Formula; Method; Remark; n-type barrier height [eV]
single-layer SnO contacted by Pd(110); ML-r2SCAN+rVV10 with HSE06 band edges; this method failed a lab check; 2.19